Crystal & Symmetry & Theory & Result \\
\hline
SrCaNiO3 & C2/m & ML-r²SCAN & specific heat at constant volume at 298 K 0.532 kJ/(kg K) \\
RbSmZnTe₃ & Cmcm, no. 63 & ML-r2SCAN+rVV10 & average volume per atom 35.1 Å³ per atom \\